amorphous Si0.62Sr0.38O0.861N0.506 was studied in ML-r2SCAN (remark: a learned potential made the glass), where its formation energy per atom equals -2.38 eV/atom. Within ML-r2SCAN, Y and Rb on each other's sites in Rb4Y3InO8 in R-3m (charge: 0) is found to have a ΔE for site exchange of a nearby atom pair of 2.65 eV. PbTiO3/BiAl0.75Ga0.25O3 on SrTiO3(001) was studied in an ML model of a dielectric-dependent hybrid + spin-orbit coupling (remark: this method failed a lab check), where its valence band lineup (PbTiO3 measured from BiAl0.75Ga0.25O3) equals 0.44 eV. triclinic C15H14F2O3S in P-1, #2 was studied in ML-r²SCAN+rVV10, where its hole effective mass m_h* equals 11.9 m_0. orthorhombic LaMgAl2 in Amm2, #38 was studied in ML-r2SCAN, where its ΔH_f equals -0.33 eV/atom. Within ML-r²SCANh, PbAl2O5 in Cmcm is found to have an electronic part of the relative permittivity (ε_el) of 3.78. Within ML-r²SCAN, quasi-harmonic to first order, Gd11InAl20O48 in F222 is found to have a direction-averaged linear expansion coefficient α_L(300 K) computed with the r2SCAN functional of 6.3 ppm/K. Within ML-r²SCAN+rVV10, Fr2CsSb in F-43m is found to have a G-modulus of 5.3 GPa. Within ML-r²SCAN+rVV10, N2Cl3O4F5 in P2/c is found to have an electron band mass of 5.2 m_0. Ge2As2Te5(0001) covered by In(110), lattice match 2 was studied in ML-r²SCAN+rVV10 with HSE06 band edges (remark: this method failed a lab check), where its electron Schottky barrier equals 0.00 eV. The (101) surface plane of orthorhombic CoAs2 in Pnnm, #58 was studied in an ML model of the study of adsorption in HSE06 (starting from r²SCAN's structures), where its HSE06-calculated fluorine adsorption energy ΔE_F equals 0.04 eV. the ML SnS2/ZrC(100) interface was studied in ML-r²SCAN+rVV10, where its unrelaxed W_sep equals 0.92 J m⁻². orthorhombic CrReB4 in Pmma, #51 was studied in ML-r2SCAN, where its ΔH_f equals -0.35 eV/atom. VTa on amorphous ZrO2 was studied in ML-r2SCAN (remark: a learned potential made the glass), where its rigid work of separation equals 3.93 J m⁻². triclinic C5H15BrO6P2 in P-1, #2 was studied in ML-HSE06, where its estimated bandgap equals 6.90 eV. Within ML-r²SCAN+rVV10, a neutral K vacancy defect in trigonal KLiNpCl6 in P-31c, #163 (K-rich limit) is found to have a defect formation enthalpy ΔH_f of 5.58 eV. Within ML-HSE06 on a learned potential's paths, Bi vacancy (Vac_Bi) diffusion in monoclinic BiSbSe3 in P2/m, #10 (ion charge: 3, path: the easiest) is found to have an activation barrier for hopping of 1.22 eV. the HfIr3(110)/Ti2O(0001) interface was studied in ML-r²SCAN+rVV10 (remark: this method failed a lab check), where its work of separation equals 6.15 J m⁻². amorphous 58.3SiO2·14.3P2O5·27.4TiO2 was studied in ML-r²SCAN+rVV10 (remark: a learned potential made the glass), where its formation energy per atom equals -2.86 eV/atom. Within ML-r2SCAN, the (10-10) surface plane of rhombohedral Rb6Bi2O in R-3, #148 is found to have an ionization potential of 1.96 eV. Within ML-r2SCAN, the (11-1) surface plane of monoclinic Na4SnGe2S6 in C2, #5 is found to have a surface energy σ of 0.32 J m⁻². the MoAl5/AlN(0001) contact was studied in ML-r2SCAN, where its areal energy density of the interface equals 1.86 J m⁻². Within ML-r2SCAN, cubic IrSi3 in Im-3, #204 is found to have a G-modulus of 34.9 GPa. the junction between GaAs0.1875Sb0.8125 and In0.3125Al0.625Ga0.0625As0.375Sb0.625, strained to In0.75Al0.25As (001) was studied in ML-HSE06 + spin-orbit coupling (remark: this method failed a lab check), where its valence band lineup (GaAs0.1875Sb0.8125 measured from In0.3125Al0.625Ga0.0625As0.375Sb0.625) equals 0.32 eV.